platinum (111) coating on nickel germanide (011) by ML-r2SCAN+rVV10 (remark: this method failed a lab check) => work of separation 3.16 J/m²
Ga(010) on La2SiO5(−101) (X1 oxyorthosilicate structure) by ML-r2SCAN+rVV10 (remark: this method failed a lab check) => work of separation 0.84 J/m²
ruthenium aluminide (110) coating on α-cristobalite-structured silica (111) by ML-r2SCAN+rVV10 (remark: this method failed a lab check) => work of separation 0.85 J/m²
Ru(0001) on Ti-ended Ti3AlC2(0001) (312 MAX structure) by ML-r2SCAN+rVV10 (remark: this method failed a lab check) => work of separation 5.64 J/m²
nickel monoaluminide (110) coating on aluminum nitride (11−20) by ML-r2SCAN+rVV10 (remark: this method failed a lab check) => work of separation 1.92 J/m²
potassium (110) coating on ZrO2-ended barium zirconate (001) by ML-r2SCAN+rVV10 (remark: this method failed a lab check) => work of separation 0.61 J/m²
gold (001) coating on ditungsten carbide (111) by ML-r2SCAN+rVV10 (remark: this method failed a lab check) => work of separation 3.05 J/m²
ruthenium aluminide (110) coating on O-ended PdCoO2 (0001) by ML-r2SCAN+rVV10 (remark: this method failed a lab check) => work of separation 3.48 J/m²
molybdenum (110) coating on Al-ended vanadium aluminum carbide (0001) by ML-r2SCAN+rVV10 (remark: this method failed a lab check) => work of separation 4.54 J/m²
tin (100) coating on palladium silicide (0001) by ML-r2SCAN+rVV10 (remark: this method failed a lab check) => work of separation 1.96 J/m²
RuAl(110) on ZnO(11−20) (wurtzite structure) by ML-r2SCAN+rVV10 (remark: this method failed a lab check) => work of separation 1.82 J/m²
sodium (110) coating on Zr-ended zirconium tin carbide (0001) by ML-r2SCAN+rVV10 (remark: this method failed a lab check) => work of separation 1.38 J/m²
nickel monoaluminide (110) coating on zinc metatitanate (0001) by ML-r2SCAN+rVV10 (remark: this method failed a lab check) => work of separation 1.22 J/m²
copper (111) coating on molybdenum disilicide (110) by ML-r2SCAN+rVV10 (remark: this method failed a lab check) => work of separation 3.32 J/m²
rhodium (111) coating on TiAl-ended Ti3AlN (001) by ML-r2SCAN+rVV10 (remark: this method failed a lab check) => work of separation 5.10 J/m²
Mo(110) on V-ended V2AlC(0001) (211 MAX structure) by ML-r2SCAN+rVV10 (remark: this method failed a lab check) => work of separation 5.66 J/m²
Sn(100) on Pt2Si(101) (ThH2 structure) by ML-r2SCAN+rVV10 (remark: this method failed a lab check) => work of separation 1.93 J/m²
CuPd (110) coating on nickel monosilicide (011) by ML-r2SCAN+rVV10 (remark: this method failed a lab check) => work of separation 3.50 J/m²
cobalt (0001) coating on B-ended titanium diboride (0001) by ML-r2SCAN+rVV10 (remark: this method failed a lab check) => work of separation 5.01 J/m²
molybdenum (110) coating on hafnium nitride (110) by ML-r2SCAN+rVV10 (remark: this method failed a lab check) => work of separation 4.14 J/m²
Co(0001) on ScB2(10−11) (aluminium diboride structure) by ML-r2SCAN+rVV10 (remark: this method failed a lab check) => work of separation 3.67 J/m²
Al3Sc(111) on SrF2(110) (fluorite structure) by ML-r2SCAN+rVV10 (remark: this method failed a lab check) => work of separation 0.55 J/m²
CuAu (101) coating on B-ended hafnium diboride (0001) by ML-r2SCAN+rVV10 (remark: this method failed a lab check) => work of separation 3.29 J/m²
Sr(001) on B-ended HfB2(0001) (aluminium diboride structure) by ML-r2SCAN+rVV10 (remark: this method failed a lab check) => work of separation 3.17 J/m²
Os(0001) on Sr-ended SrHfO3(101) (orthorhombic perovskite structure) by ML-r2SCAN+rVV10 (remark: this method failed a lab check) => work of separation 0.96 J/m²
iron (110) coating on N-ended molybdenum mononitride (11−20) by ML-r2SCAN+rVV10 (remark: this method failed a lab check) => work of separation 3.04 J/m²
gold (111) coating on Mg-ended potassium magnesium fluoride (001) by ML-r2SCAN+rVV10 (remark: this method failed a lab check) => work of separation 0.48 J/m²
osmium (0001) coating on Al-ended vanadium aluminum carbide (0001) by ML-r2SCAN+rVV10 (remark: this method failed a lab check) => work of separation 4.85 J/m²
sodium (110) coating on V-ended vanadium aluminum carbide (0001) by ML-r2SCAN+rVV10 (remark: this method failed a lab check) => work of separation 1.45 J/m²
gallium (010) coating on BaO-ended barium stannate (001) by ML-r2SCAN+rVV10 (remark: this method failed a lab check) => work of separation 0.82 J/m²
chromium (110) coating on lithium gallate (010) by ML-r2SCAN+rVV10 (remark: this method failed a lab check) => work of separation 2.20 J/m²
Ni(111) on MgWO4(−111) (wolframite structure) by ML-r2SCAN+rVV10 (remark: this method failed a lab check) => work of separation 1.10 J/m²